Surrogate-model predictions

orthorhombic Pt2Ge3(100)/tetragonal GeO2(110) stack
functional: surrogate r2SCAN+rVV10
remark: this method failed a lab check: work of separation
work of separation: 1.3 J/m2

tetragonal Nb4N5(100)/hexagonal CdS(10-10) stack
functional: surrogate r2SCAN+rVV10
remark: this method failed a lab check: work of separation
work of separation: 1.4 J/m2

tetragonal BaNb4O6(001)/cubic YPd3(100) stack
functional: surrogate r2SCAN+rVV10
work of separation: 2.4 J/m2

orthorhombic CaCl2(110)/tetragonal AuI(001) stack
functional: surrogate r2SCAN+rVV10
work of separation: 0.2 J/m2